Predictions of a model fitted to DFT (not first-principles results):

Pd3Zn [Pm-3m] was studied in ML-PBEsol + SOC, where its resistivity at 300 K equals 16.0 μΩ cm.
Within ML-r2SCAN, rhombohedral TiNbN₂ [No. 166] is found to have a resistivity at 300 K of 23.7 μΩ cm.
Sr2AlSi2 [C2/m] was studied in ML-r2SCAN, where its resistivity at 300 K equals 83 μΩ cm.
Within ML-r2SCAN, orthorhombic GaSc₃Si₃ [No. 44] is found to have a resistivity at 300 K of 29.7 μΩ cm.
monoclinic Cu₄PdTb [No. 7] was studied in ML-r2SCAN, where its resistivity at 300 K equals 18.2 μΩ cm.
Within ML-r2SCAN, tetragonal Ir₃Ni₆In₃TiY₆ [No. 127] is found to have a resistivity at 300 K of 69 μΩ cm.
tetragonal PtPd [No. 141] was studied in ML-r2SCAN, where its resistivity at 300 K equals 9.5 μΩ cm.
Within ML-PBEsol, orthorhombic YAgH₇Ru₄₉ [No. 64] is found to have a resistivity at 300 K of 27.8 μΩ cm.
Within ML-PBEsol + SOC, Ta4BeAl [I422] is found to have a resistivity at 300 K of 36.5 μΩ cm.
hexagonal NbMn₈Ge₃As₇ [No. 194] was studied in ML-r2SCAN, where its resistivity at 300 K equals 69 μΩ cm.
Within ML-r2SCAN, tetragonal Hg₂Mn₄Ba₃As₄ [No. 123] is found to have a resistivity at 300 K of 101 μΩ cm.
monoclinic Sn₂Ti₃ [No. 8] was studied in ML-PBEsol + SOC, where its resistivity at 300 K equals 133 μΩ cm.
monoclinic Mn₃Ti₆Zr₂Ge₃ [No. 10] was studied in ML-r2SCAN, where its resistivity at 300 K equals 113 μΩ cm.
Within ML-r2SCAN, Na2Pt3Pb5 [P-62m] is found to have a resistivity at 300 K of 51 μΩ cm.
Within ML-r2SCAN, cubic Pd₃₃In₇Al₃Tm [No. 225] is found to have a resistivity at 300 K of 20.0 μΩ cm.
Within ML-r2SCAN, tetragonal Pd₂SrGeSb [No. 129] is found to have a resistivity at 300 K of 28.1 μΩ cm.
Within ML-PBEsol, orthorhombic SnLaGe [No. 63] is found to have a resistivity at 300 K of 29.8 μΩ cm.
cubic Ni₃W₃C [No. 227] was studied in ML-r2SCAN, where its resistivity at 300 K equals 113 μΩ cm.
Within ML-r2SCAN, hexagonal CrZrP [No. 189] is found to have a resistivity at 300 K of 86 μΩ cm.
cubic IrMo₈N₇ [No. 221] was studied in ML-PBEsol, where its resistivity at 300 K equals 37.0 μΩ cm.
Sr3In8Ge3 [Immm] was studied in ML-r2SCAN, where its resistivity at 300 K equals 53 μΩ cm.
Within ML-PBEsol + SOC, tetragonal Sn₇MnTa₈Zr₇Ca [No. 129] is found to have a resistivity at 300 K of 64 μΩ cm.
hexagonal V₂CNi [No. 194] was studied in ML-r2SCAN, where its resistivity at 300 K equals 41.6 μΩ cm.
Zr3Fe2 [P4/mmm] was studied in ML-r2SCAN, where its resistivity at 300 K equals 33.4 μΩ cm.